Q: What does ML-r2SCAN+rVV10 give for ZrO2(111) (Fm-3m) grown on NaH(100) (Fm-3m) (remark: this method failed a lab check)?
A: The separation work is 0.54 J/m^2.

Task: estimate the ML-r2SCAN+rVV10 result for Si2N2O(110) (Cmc21) grown on Si2N2O(100) (Cmc21) (remark: this method failed a lab check).
Answer: separation work 3.51 J/m^2

Q: What does ML-r2SCAN+rVV10 give for Pm-3m TmAu(100) on R-3c AlF3(01-12) (remark: this method failed a lab check)?
A: The separation work is 1.38 J/m^2.

Task: estimate the ML-r2SCAN+rVV10 result for SrIn2P2(0001) (P63/mmc) grown on TiAl3(112) (I4/mmm) (remark: this method failed a lab check).
Answer: separation work 2.08 J/m^2

Q: What does ML-r2SCAN+rVV10 give for TiSi2(001) (Cmcm) grown on CuAl(001) (C2/m) (remark: this method failed a lab check)?
A: The separation work is 2.62 J/m^2.

Q: What does ML-r2SCAN+rVV10 give for FeP2(101) (Pnnm) grown on RbNdSe2(10-14) (R-3m) (remark: this method failed a lab check)?
A: The separation work is 0.88 J/m^2.

Q: What does ML-r2SCAN+rVV10 give for ScB2(10-11) (P6/mmm) grown on Li2CN2(101) (I4/mmm) (remark: this method failed a lab check)?
A: The separation work is 0.82 J/m^2.

Task: estimate the ML-r2SCAN+rVV10 result for YbHg(110) (Pm-3m) grown on NiN(10-11) (P-6m2) (remark: this method failed a lab check).
Answer: separation work 2.70 J/m^2

Q: What does ML-r2SCAN+rVV10 give for Ba2TiO4(001) (P21/c) grown on Sr3SiO(100) (Pnma) (remark: this method failed a lab check)?
A: The separation work is 1.05 J/m^2.

Q: What does ML-r2SCAN+rVV10 give for BiGaO3(001) (Pcca) grown on ScAl3N4(010) (Cm) [wurtzite (11-20)] (remark: this method failed a lab check)?
A: The separation work is 2.20 J/m^2.

Task: estimate the ML-r2SCAN+rVV10 result for P-31m BaSb2O6(11-20) on Fm-3m MnS(100) (remark: this method failed a lab check).
Answer: separation work 1.18 J/m^2

Task: estimate the ML-r2SCAN+rVV10 result for CuGaS2(101) (I-42d) grown on InGaZnO4(11-20) (R3m) (remark: this method failed a lab check).
Answer: separation work 0.88 J/m^2

Task: estimate the ML-r2SCAN+rVV10 result for LaAsTe(001) (Pnma) grown on SrCuAs(0001) (P63/mmc), coincidence cell 2 (remark: this method failed a lab check).
Answer: separation work 1.11 J/m^2

Q: What does ML-r2SCAN+rVV10 give for I-42d CuGaTe2(110) on Fm-3m AgBr(100) (remark: this method failed a lab check)?
A: The separation work is 0.51 J/m^2.

Task: estimate the ML-r2SCAN+rVV10 result for Nb6C5(11-1) (C2/m) grown on CaZn2P2(10-11) (P-3m1) (remark: this method failed a lab check).
Answer: separation work 1.81 J/m^2

Q: What does ML-r2SCAN+rVV10 give for Ba2NF(10-14) (R-3m) grown on LaAlO3(110) (Pm-3m), coincidence cell 3 (remark: this method failed a lab check)?
A: The separation work is 0.78 J/m^2.